formula & space group & method & result \\
\hline
Sr8GaSn2 & C2/m & ML-r²SCAN & plasma energy 1.5 eV \\
Ta2SiZn3 & P63/mmc & ML-r²SCAN, from the Fermi surface & ⟨ħω_p⟩ 2.9 eV \\
ScY3Ni2 & C2/m & ML-r²SCAN & plasma energy 2.1 eV \\
V3C & Pnma & ML-r²SCAN & plasma energy 2.5 eV \\
MgHfNi2 & Fm-3m & ML-r²SCAN, from the Fermi surface & ⟨ħω_p⟩ 5.8 eV \\
Nb2WB6 & C2/m & ML-r²SCAN & plasma energy 6.1 eV \\
Mg2PdO2F2 & I4/mmm & ML-r²SCAN & plasma energy 2.3 eV \\
Y5Pd4In & P4/mmm & ML-r²SCAN & plasma energy 4.9 eV \\
TmPtAs & P63/mmc & ML-r²SCAN & plasma energy 3.2 eV \\
La3Ni2Ga2 & Pbca & ML-r²SCAN & plasma energy 1.9 eV \\
HfCo3Al2 & P4/mmm & ML-r²SCAN & plasma energy 3.6 eV \\
BaYAl6 & P4/mmm & ML-r²SCAN & plasma energy 4.3 eV \\